Calculated results with some random noise added

With approximate HSE06, we obtain for Sn at a Si site paired with a V_Si vacancy in diamond cubic Si (Fd-3m) a transition level below conduction band (-1/-2) of 0.34 eV.
Calculations on a complex of an aluminum atom occupying a zirconium site and a V_O vacancy in HfZrO4 (Pc) (an ordered alloy) with approximate HSE06 yield an energy of the 0/-1 transition below the conduction band bottom of 1.12 eV.
Calculations on Si on Zr's site next to Ti on Zr's site in monoclinic ZrO2 with approximate HSE06 yield a charge transition level (0/-1) below the conduction band minimum of 1.36 eV.